Neural-network predictions for possibly hypothetical materials:

compound  theory  remark  conduction offset (film less substrate) [eV]
cubic SrF2 (111)/tetragonal CuGaS2 (101), lattice match 2  ML-r2SCAN+rVV10 with HSE06 band edges  -  2.44
orthorhombic Ca3AsN (001)/cubic CaF2 (110)  ML-r2SCAN+rVV10 with HSE06 band edges  -  -0.85
cubic K2Se (110)/orthorhombic Cu2HgSiS4 (010)  ML-r2SCAN+rVV10 with HSE06 band edges  -  1.08
cubic BN (110)/cubic ZnAl2O4 (100)  ML-r2SCAN+rVV10 with HSE06 band edges  -  1.51
cubic LiI (100)/SiO2 (001) [I-42d]  ML-r2SCAN+rVV10 with HSE06 band edges  -  0.56
monoclinic InNbO4 (010)/cubic Si (100)  ML-r2SCAN+rVV10 with HSE06 band edges  -  0.24
orthorhombic CaBr2 (100)/rhombohedral AlF3 (10-14), lattice match 2  ML-r2SCAN+rVV10 with HSE06 band edges  -  -0.42
cubic CsPbBr3 (110)/trigonal MgBr2 (0001)  ML-r2SCAN+rVV10 with HSE06 band edges  -  -1.74
monoclinic HfS3 (001)/cubic CdSe (110)  ML-r2SCAN+rVV10 with HSE06 band edges  -  0.03
R-3 Y6WO12(11-20) on R-3c Al2O3(01-12)  ML-r2SCAN+rVV10 with HSE06 band edges  -  -3.02
orthorhombic SrBi2Ta2O9 (100)/orthorhombic CaSnO3 (100)  ML-r2SCAN+rVV10 with HSE06 band edges  -  0.19
monoclinic Y2MoO6 (010)/orthorhombic Ge2ON2 (100)  ML-r2SCAN+rVV10 with HSE06 band edges  -  -1.26
monoclinic Mg3P2O8 (011)/monoclinic ZnAs2 (100)  ML-r2SCAN+rVV10 with HSE06 band edges  -  1.99
P63mc CdS(11-20) on P-4m2 HgCdTe2(100) [zincblende (110)]  ML-r2SCAN+rVV10 with HSE06 band edges  -  0.58
tetragonal ZnGa2Se4 (100)/cubic InP (110), lattice match 2  ML-r2SCAN+rVV10 with HSE06 band edges  -  0.50
tetragonal CdZnTe2 (100) [zincblende (110)]/cubic Ge (100)  ML-r2SCAN+rVV10 with HSE06 band edges  -  -0.02
trigonal Nd2O3 (01-11)/cubic Bi12GeO20 (100)  ML-r2SCAN+rVV10 with HSE06 band edges  4f levels left out  1.86
Pnma SrCO3(101) on Fm-3m ScN(100)  ML-r2SCAN+rVV10 with HSE06 band edges  -  1.97
orthorhombic Ag2SeO4 (011)/hexagonal MoSe2 (0001)  ML-r2SCAN+rVV10 with HSE06 band edges  -  -0.13
tetragonal TlSe (100)/tetragonal BaSrTi2O6 (110) [perovskite (100)]  ML-r2SCAN+rVV10 with HSE06 band edges  -  -0.91
P3121 BiPO4(10-10) on F-43m SiC(110)  ML-r2SCAN+rVV10 with HSE06 band edges  -  0.92
cubic ScNiSb (110)/cubic GaAs (100), lattice match 2  ML-r2SCAN+rVV10 with HSE06 band edges  -  -0.40
cubic BaZrO3 (110)/cubic RbCaF3 (110)  ML-r2SCAN+rVV10 with HSE06 band edges  -  -1.15
rhombohedral RbLuO2 (10-14)/cubic Ge (100)  ML-r2SCAN+rVV10 with HSE06 band edges  -  1.36